Compound	Space group	Theory	Electron polaron coupling constant α
orthorhombic K2NiSb2	Cmcm, orthorhombic	ML-r2SCAN+rVV10 and r2SCAN	0.97
monoclinic TaAlGaSbO8	C2/c, monoclinic	ML-r2SCAN	2.39
Ag8PbS6	R-3	ML-r2SCAN	0.65
rhombohedral BaSr2(PO4)2	R3m, rhombohedral	ML-r2SCAN	3.72
tetragonal Ga4Al5Sb9	I-4m2, tetragonal	ML-r2SCAN+rVV10 and r2SCAN	0.052
Ba6Mn4V5In5O30	C2	ML-r2SCAN	5.6
monoclinic La2NbO4(PO4)	P21/c, monoclinic	ML-r2SCAN	7.4
triclinic Sr4Y2TiTe3O8	P-1, triclinic	ML-r2SCAN	2.01
orthorhombic Rb2CdO2	Pbcn, orthorhombic	ML-r2SCAN	2.44
monoclinic InAu(CO3)2	C2/c, monoclinic	ML-r2SCAN	3.06
α-samarium metaborate	-	ML-r2SCAN	5.8
KBa2AlO4	Pnma	ML-r2SCAN	3.29
tetragonal PbGeO4	I41/a, tetragonal	ML-r2SCAN	0.85
Ba5Bi2O2	P4/mmm	ML-r2SCAN+rVV10 and r2SCAN	1.08
Ba3PAs	P42/m	ML-r2SCAN+rVV10 and r2SCAN	1.13
monoclinic Rb3Sc2NpS6	C2/m, monoclinic	ML-r2SCAN+rVV10 and r2SCAN	1.73
rhombohedral LiLaO2	R-3m, rhombohedral	ML-r2SCAN	3.8
cubic Cd3ZnS4	P-43m, cubic	ML-r2SCAN+rVV10 and r2SCAN	0.54
cubic Ce3ZrO8	Pm-3m, cubic	ML-r2SCAN	5.5
rhombohedral MgZnTeS	R3m, rhombohedral	ML-r2SCAN	0.56
tetragonal Zr2Ag6GeWS10	I-4, tetragonal	ML-r2SCAN	0.91
monoclinic Ag2CdGeSe3S	Cm, monoclinic	ML-r2SCAN	0.265
AlSb	P42/mnm	ML-r2SCAN	0.136
triclinic In16Si3Ge9O48	P1, triclinic	ML-r2SCAN	1.54